Machine-learning estimates

With ML-r²SCAN, we obtain for La7Y14HfP8 (lanthanum yttrium hafnium phosphide) [P21/c] a vibrational free energy at 600 K of -182 meV atom⁻¹.
With ML-r2SCAN with HSE06 band edges, we obtain for a Be vacancy in BeB4S7 [Cc] (under the most favorable growth conditions for the defect) (remark: further charges may be stable) a formation energy at the VBM for charge state +1 of 1.9 eV.